# Values estimated by a neural network (not first-principles results)

| compound | space group | system | method | result |
|---|---|---|---|---|
| Ti6AlCu3Si2 | P4/mmm | - | ML-r2SCAN | imaginary part of the dielectric constant at a wavelength of 633 nm 17.6 |
| Na₂CaPbBr₆ | R3 | - | ML-r2SCAN+rVV10 | ΔEf with SOC -1.68 eV/atom |
| K₂LiF₆ | P2/m | temp. 300 K | ML-r2SCAN | wave-like tunneling share of κL in percent 29.5 |
| Bi₁₂CuIn₁₉Au₄₈ | P1̄ | - | ML-HSEsol | ρ_calc 13.8 g/cm³ |
| Ra3Sr2PrAg4As | C2/m | - | ML-r2SCAN+rVV10 | luminous transmittance of a 10 nm thick film 46.6 % |
| LaCu4In | F-43m | - | ML-r2SCAN | imaginary part of the dielectric constant due to interband transitions at 1.5 eV 63 |
| Hf3Mn2AgHg18 | P4/nmm | - | ML-r2SCAN | 650 nm reflectance 66.4 % |
| CaPtIrO6 | P-31c | - | ML-r2SCAN | AU 0.85 |